Estimated by a model fitted to DFT

Re(10-10) deposited on Cu3Sn(001) by surrogate r2SCAN+rVV10 → work of separation 3.8 J/m²